1. AuBe/Al2O3 gate stack, with 4.5 interfacial O atoms per nm²: ML-r²SCAN (remark: a learned potential made the glass) work per unit area to separate the interface without relaxation 3.54 J/m2
2. Pb3Y/HfO2 gate stack, with 7 interfacial O atoms per nm²: ML-r²SCAN (remark: a learned potential made the glass) work per unit area to separate the interface without relaxation 3.68 J/m2
3. crystalline ZnTa on amorphous Al2O3 with 4.5 O/nm² between them: ML-r²SCAN (remark: a learned potential made the glass) work per unit area to separate the interface without relaxation 2.55 J/m2
4. CaLu/Al2O3 gate stack: ML-r²SCAN (remark: a learned potential made the glass) work per unit area to separate the interface without relaxation 3.36 J/m2
5. PdZn/HfO2 gate stack: ML-r²SCAN (remark: a learned potential made the glass) work per unit area to separate the interface without relaxation 1.10 J/m2
6. Mn3Sr/SiO2 gate stack: ML-r²SCAN (remark: a learned potential made the glass) work per unit area to separate the interface without relaxation 2.09 J/m2
7. HfY/ZrO2 gate stack, with 2 interfacial O atoms per nm²: ML-r²SCAN (remark: a learned potential made the glass) work per unit area to separate the interface without relaxation 4.63 J/m2
8. Ir3Y/Al2O3 gate stack, with 4.5 interfacial O atoms per nm²: ML-r²SCAN (remark: a learned potential made the glass) work per unit area to separate the interface without relaxation 2.84 J/m2
9. Ta3Co/SiO2 gate stack: ML-r²SCAN (remark: a learned potential made the glass) work per unit area to separate the interface without relaxation 2.27 J/m2
10. crystalline Mo3TaN4/Al2O3 gate stack, with 2 interfacial O atoms per nm²: ML-r²SCAN (remark: a learned potential made the glass) work per unit area to separate the interface without relaxation 2.77 J/m2
11. BaTi/HfSiO4 gate stack: ML-r²SCAN (remark: a learned potential made the glass) work per unit area to separate the interface without relaxation 2.52 J/m2
12. crystalline TaWN2/ZrO2 gate stack: ML-r²SCAN (remark: a learned potential made the glass) work per unit area to separate the interface without relaxation 1.37 J/m2
13. Rh3Nb on amorphous HfO2: ML-r²SCAN (remark: a learned potential made the glass) work per unit area to separate the interface without relaxation 2.18 J/m2
14. Ta3Al/Al2O3 gate stack: ML-r²SCAN (remark: a learned potential made the glass) work per unit area to separate the interface without relaxation 2.21 J/m2
15. crystalline Mo3Pt/HfSiO4 gate stack: ML-r²SCAN (remark: a learned potential made the glass) work per unit area to separate the interface without relaxation 1.77 J/m2
16. AlLu on amorphous HfSiO4 with 2 O/nm² between them: ML-r²SCAN (remark: a learned potential made the glass) work per unit area to separate the interface without relaxation 2.57 J/m2
17. Au3Pt/ZrO2 gate stack: ML-r²SCAN (remark: a learned potential made the glass) work per unit area to separate the interface without relaxation 0.69 J/m2
18. Ru3Ba/Al2O3 gate stack, with 4.5 interfacial O atoms per nm²: ML-r²SCAN (remark: a learned potential made the glass) work per unit area to separate the interface without relaxation 1.87 J/m2
19. crystalline Mo3WN4/HfSiO4 gate stack: ML-r²SCAN (remark: a learned potential made the glass) work per unit area to separate the interface without relaxation 1.30 J/m2
20. crystalline Ni3Al/Al2O3 gate stack, with 2 interfacial O atoms per nm²: ML-r²SCAN (remark: a learned potential made the glass) work per unit area to separate the interface without relaxation 2.05 J/m2
21. TaSi/ZrO2 gate stack: ML-r²SCAN (remark: a learned potential made the glass) work per unit area to separate the interface without relaxation 1.97 J/m2
22. crystalline Hf3ZrC4 on amorphous Al2O3: ML-r²SCAN (remark: a learned potential made the glass) work per unit area to separate the interface without relaxation 1.49 J/m2
23. IrTa/Al2O3 gate stack: ML-r²SCAN (remark: a learned potential made the glass) work per unit area to separate the interface without relaxation 2.88 J/m2
24. Al3Y on amorphous HfO2 with 7 O/nm² between them: ML-r²SCAN (remark: a learned potential made the glass) work per unit area to separate the interface without relaxation 3.14 J/m2
25. crystalline HfNb/ZrO2 gate stack: ML-r²SCAN (remark: a learned potential made the glass) work per unit area to separate the interface without relaxation 4.11 J/m2
26. Tl3Cr/SiO2 gate stack: ML-r²SCAN (remark: a learned potential made the glass) work per unit area to separate the interface without relaxation 0.14 J/m2
27. crystalline Sb/Al2O3 gate stack: ML-r²SCAN (remark: a learned potential made the glass) work per unit area to separate the interface without relaxation 0.23 J/m2
28. crystalline NbTa/Al2O3 gate stack, with 2 interfacial O atoms per nm²: ML-r²SCAN (remark: a learned potential made the glass) work per unit area to separate the interface without relaxation 2.67 J/m2
29. crystalline Pd3Zr/Al2O3 gate stack: ML-r²SCAN (remark: a learned potential made the glass) work per unit area to separate the interface without relaxation 2.59 J/m2
30. BeW/Al2O3 gate stack: ML-r²SCAN (remark: a learned potential made the glass) work per unit area to separate the interface without relaxation 2.52 J/m2
31. crystalline WPd on amorphous HfO2 with 7 O/nm² between them: ML-r²SCAN (remark: a learned potential made the glass) work per unit area to separate the interface without relaxation 2.30 J/m2
32. NiTl/HfO2 gate stack: ML-r²SCAN (remark: a learned potential made the glass) work per unit area to separate the interface without relaxation 0.32 J/m2